Compound & Space group & Theory & Remark & Result \\
\hline
a-Nb0.8Zr0.2O2.4/GaN stack & - & ML-r²SCAN with hybrid band edges & a learned potential made the glass; this method failed a lab check & conduction band offset (CBO, Nb0.8Zr0.2O2.4 relative to GaN) 0.84 eV \\
HfTa3In2 & Fmm2 & ML-r²SCAN, quasi-harmonic to first order & - & direction-averaged linear expansion coefficient αL(300 K) computed with the r2SCAN functional 7.9 ppm/°C \\